Estimated by a model fitted to DFT

α-quartz SiO2, K at an interstitial site adjacent to an extra F atom between lattice sites by ML-predicted HSE06 -> binding energy for all-neutral constituents 6.95 eV
4H-SiC, Bi_C-S_C complex by ML-HSE06 -> binding energy with pair and constituents neutral 0.84 eV
bixbyite In2O3 [Ia-3], nearest-neighbor pair of a Fe atom at an interstitial site and W on the In site by ML-estimated HSE06 -> binding energy of the +2 complex 0.28 eV
β-Ga2O3 [C2/m], Ga monovacancy and an extra O atom between lattice sites on neighbouring sites by ML-predicted HSE06 -> E_B (neutral) 2.35 eV
ferroelectric orthorhombic HfO2, In at a site normally held by Hf and the P_Hf substitutional defect side by side by ML-HSE06 -> binding energy with the Fermi level at mid-gap 0.45 eV
zinc-blende InP, Ti on In's site next to interstitial H by ML-predicted HSE06 -> binding energy (attraction positive) for Ti_In(+1) + H_i(+1) → Ti_In–H_i(+2) -0.16 eV
zinc-blende GaAs, first-neighbour pair formed by Sr occupying one Ga site and one Be atom in place of a host Ga atom by ML-estimated HSE06 -> pair binding energy at total charge -2 -0.05 eV
cuprite (Cu2O), Hf on Cu's site next to interstitial K by surrogate HSE06 -> binding energy for all-neutral constituents 0.93 eV
wurtzite GaN, In on Ga's site next to W on Ga's site by estimated HSE06 -> binding energy (positive if they attract) (In_Ga(0) + W_Ga(+2) → In_Ga–W_Ga(+2)) 0.05 eV
2H-AlN, As substituting for Al as a nearest neighbour of As at a site normally held by N by estimated HSE06 -> fixed-charge binding energy for As_Al(-2) + As_N(0) → As_Al–As_N(-2) 1.21 eV
monoclinic ZrO2 [P21/c], nearest-neighbor pair of a Sc atom occupying a Zr site and Ba at a Zr site by surrogate HSE06 -> pair binding energy at total charge 0 0.92 eV
bixbyite Y2O3, Ca on the Y site next to Zn in place of one Y atom by surrogate HSE06 -> binding energy in the neutral charge state 0.96 eV
α-Al2O3, first-neighbour pair formed by the C-on-O substitution and Li occupying one Al site by surrogate HSE06 -> Fermi-level-dependent binding energy at the valence band's top 2.77 eV
2H-MoS2 [P63/mmc], Si on Mo's site next to interstitial vanadium (V, which isn't a vacancy) by ML-predicted DFT-HSE06 -> E_b (isolated defects minus complex) for Fermi level at the conduction band minimum 1.59 eV
cubic Sc2O3 [Ia-3], first-neighbour pair formed by the O vacancy and one K atom in an interstitial position by ML-HSE06 -> binding energy of the complex formed via v_O(-1) + K_i(0) → v_O–K_i(-1) 1.18 eV
rutile GeO2, N on O's site next to interstitial K by estimated HSE06 -> stabilization energy of the pair in N_O(0) + K_i(+1) → N_O–K_i(+1) 0.06 eV
diamond-cubic Ge [Fd-3m], Zn_Ge substitution next to a Cl_i interstitial by surrogate HSE06 -> binding energy (Fermi level at the conduction band's bottom) 0.92 eV
wurtzite ZnO [P63mc], Sr_Zn-V_Zn complex by surrogate HSE06 -> binding energy (positive if they attract) (Sr_Zn(0) + v_Zn(0) → Sr_Zn–v_Zn(0)) 0.86 eV
silicon, P on the Si site next to interstitial Cu by ML-predicted HSE06 -> binding energy with the Fermi level at mid-gap -0.41 eV
rutile SnO2, complex of B on the Sn sublattice and substitutional Fe on the Sn site at nearest-neighbour separation by ML-predicted HSE06 -> binding energy of the neutral pair 0.84 eV